ML estimates for real and hypothetical materials.

[ML-r2SCAN+rVV10] Ho2Ga3Co3Sb8As3 (space group #160): Debye temperature from the first moment of the phonon density of states = 274 K
[ML-HSE06] Cu7Se4 (space group #18): predicted band gap with SOC = 0.10 eV
[ML-r2SCAN+rVV10] K5Li3PrCo6Cl29 (space group #2): spacing of the two lowest CBs = 0.04 eV
[ML-r2SCAN] La2RuAlN (space group #123): imaginary part of the interband dielectric function at 1.25 eV = 29.1
[ML-r2SCAN+U] RbIrO(AsO4)Cl (space group P4/nmm): average phonon frequency ⟨ω⟩ = 339 1/cm
[ML-HSE06] Cs2LiSn3As (space group #198): net magnetization = 0.000 Bohr magnetons per atom
[ML-r2SCAN] RuIr6Mn (space group P4/mmm): formation energy per atom including spin-orbit coupling = -0.12 eV per atom
[ML-r2SCAN] NaY3F10 (space group #225): width of the widest forbidden frequency range between phonon bands = 21 1/cm
[ML-r2SCAN+rVV10 and r2SCAN] Cu2TiYTe4 (space group I-4): maximum e_33 over all directions = 0.07 C/m²
[ML-r2SCAN] Hf2BCu (space group #11): ratio of bulk modulus to shear modulus = 2.04
[ML-r2SCAN] Rh4Zr3Te4 (space group #121): elastic anisotropy (universal index) = 0.075
[ML-r2SCAN] SnIrS (space group #14): predicted lowest direct bandgap = 0.83 eV